{"compound": "Pt₆Ag₅Ga₉SrBa₄", "space_group": "#164", "method": "ML-r²SCAN", "rms Fermi velocity [×10⁵ m/s]": 5.45}
{"compound": "MoTlK₂F₆", "space_group": "#14", "method": "ML-r²SCAN+U", "hole density of states mass [m_e]": 10.3}
{"compound": "CrCaGeF₆", "space_group": "#1", "method": "ML-r²SCAN+U+rVV10 shifted to the HSE06 gap", "Abbe number": 44.1}
{"compound": "Ca3Y28CrN32", "space_group": "P3m1", "method": "ML-r²SCAN, of the electrons alone, at long wavelengths", "birefringence": 0.039}
{"compound": "Pt₄Ni₂Co₃Fe₁₃", "space_group": "#12", "method": "ML-r²SCAN", "highest plasma frequency [eV]": 5.22}
{"compound": "K2Ce(PO4)2", "space_group": "I41/amd", "method": "ML-HSE", "birefringence": 0.041}
{"compound": "orthorhombic perovskite calcium iridate", "method": "ML-r²SCAN", "permittivity at 633 nm (ε2)": 3.3}
{"compound": "Cu2AsO5", "space_group": "Pnnm", "method": "ML-r²SCAN", "predicted least direct gap [eV]": 0.43}